# ML estimates for materials that may not exist (not calculations)

[ML-r²SCAN with hybrid band edges, after melting in r²SCAN] Si–a-Ti₀.₈Zr₀.₂O₂ interface (remark: this method failed a lab check): conduction band discontinuity ΔE_c (positive if higher in Ti₀.₈Zr₀.₂O₂) = 0.2 eV
[ML-r²SCAN+U] BaFe₃Ti₄O₁₂ [No. 204]: hole mass = 13 m0
[ML-r²SCAN+rVV10] Mg₆Ga₂As₂Se₅(01-12) surface [No. 166]: IP = 4.2 eV
[ML-HSEsol] Cs₄AgCd₈TeBr₁₉ [No. 1]: static dielectric constant κ = 9